Learned estimates of DFT results.

[ML-DFT (r2SCAN)] YPt7Sb2 (I4/mmm, no. 139): plasma energy = 4.10 eV
[ML-DFT (r2SCAN)] YRuRh2Ga4 (R-3m, no. 166): plasma energy = 3.82 eV
[ML-DFT (r2SCAN)] Sr3AlGa10Ni2 (I4/mcm, no. 140): plasma energy = 3.57 eV
[ML-DFT (r2SCAN)] NiAuSi2 (P-3m1, no. 164): plasma energy = 6.43 eV
[ML-DFT (r2SCAN)] Co5Pt4Zn (Pmmm, no. 47): plasma energy = 5.52 eV
[ML-DFT (r2SCAN)] CoPtSe3 (Cmc21, no. 36): plasma energy = 1.90 eV
[ML-DFT (r2SCAN)] Sr5Ge2Fe (I4/mcm, no. 140): plasma energy = 1.05 eV
[ML-DFT (r2SCAN)] AgPdFe (P4/nmm, no. 129): plasma energy = 6.13 eV